Estimated by a model fitted to DFT

Compound	Method	Ideal work of separation [J/m²]
P42/mnm TaO2(100) on Cmcm YSi(001)	estimated r2SCAN+rVV10	1.54
Im-3m tantalum(110)/I4_1/amd tin(110) stack	estimated r2SCAN+rVV10	2.9
I4/mcm W2B(101) on Fm-3m LaMg3(110)	estimated r2SCAN+rVV10	3.03
Pnnm Pd2B(110)/Immm V3B4(001) stack	estimated r2SCAN+rVV10	3.63